Machine-learning estimates, not calculations

Q: What does ML-r2SCAN+rVV10 give for a film of Rh (111) [Fm$\bar{3}$m] on TiAl (001) [P4/mmm]?
A: The work of separation per unit area is 6.33 J/m².

Q: What does ML-r2SCAN+rVV10 give for Ba (110) deposited on rutile-type RuO$_2$ (110) (remark: this method has passed no lab check, and failed one on pairs that react)?
A: The interface separation energy is 3.15 J/m².

Task: estimate the ML-r2SCAN+rVV10 result for a film of CsPbF$_3$ (110) [Pm$\bar{3}$m] on Na$_2$HgO$_2$ (001) [I4/mmm].
Answer: work of separation per unit area 0.28 J/m²

Task: estimate the ML-r2SCAN+rVV10 result for a film of Ta$_5$Si$_3$ (101) [I4/mcm] on Ta$_5$Ge$_3$ (110) [I4/mcm].
Answer: work of separation per unit area 4.89 J/m²